According to ML-r2SCAN, a neutral Au vacancy in PbAu2 in Pa-3 (Au-rich) has a formation energy of 0.31 eV.
At the ML-r2SCAN level, the point defect V_O[0] in Ni2GaO4 in Pmma (O-rich chemical potentials) shows a formation energy of 2.72 eV.